Surrogate-model predictions for known or invented materials (not first-principles results).

compound	symmetry	case	functional	remark	result
Fd-3m C(110) on P-4m2 Ga2AsP(001) [zincblende (100)]	-	-	ML-r²SCAN+rVV10	this method failed a lab check	work of separation 2.49 J/m²
Cs2AgVSe2S2	Fdd2	interstitial Li, in the growth that favours it most	ML-r²SCAN with HSE06 band edges	further charges may be stable	formation energy with Fermi level in mid gap 0.68 eV
Gd5Lu3O12	#24	-	ML-r²SCANh	-	electronic permittivity 3.75
Sc2VPt9	P4/mmm	-	ML-r²SCAN	-	predicted band gap 0.00 eV